Estimates for ideal, clean interfaces

We ran ML-predicted r²SCAN+rVV10 on Li(110) on V-ended VB2(0001) (aluminium diboride structure) (remark: this method has passed no lab check, and failed one on pairs that react) and found that its work of separation is 2.13 J/m2.